Properties predicted by machine learning for known or invented materials

crystal	symmetry	system	method	remark	result
melt-quenched amorphous Ga₂O₃-SnO₂-ZnO (37.6 mol% ZnO and 21.2 mol% Ga₂O₃, balance SnO₂)	-	-	ML-r²SCAN+rVV10	a learned potential made the glass	density 5.93 g/cm³
two-layer SnI₄ slab	-	-	ML-r²SCAN+rVV10	this method failed a lab check	work of separation 0.185 J/m²
Ba(C₃)₂	P2₁/m, No. 11	-	ML-r²SCAN+rVV10	-	formation energy -0.15 eV per atom
Mg(0001)/Ba₃In₂O₆(001)	-	-	ML-r²SCAN+rVV10	this method failed a lab check	work of separation 1.06 J/m²
CaP₂	P2₁/c, No. 14	(012)-oriented surface, from the bulk band edges	ML-r2SCAN	-	ionization potential 3.91 eV
chalcopyrite magnesium germanium diarsenide	-	Al_{Ge} defect	an ML model of the study of a defect (r²SCAN, against HSE06's band edges)	further charges may be stable	defect's formation energy in mid-gap, under the growth that favours it 0.21 eV
K₂TlPu₃O₁₂	R3̄m, No. 166	-	ML-r²SCAN and HSE06	-	electronic permittivity 4.31
Eu₂Ir₆O₁₅(TeO₃)₂	C2/m, No. 12	Vac_{Eu} migration, ion charge: 2, path: the easiest	ML-HSE06 on a learned potential's paths	-	migration barrier 2.79 eV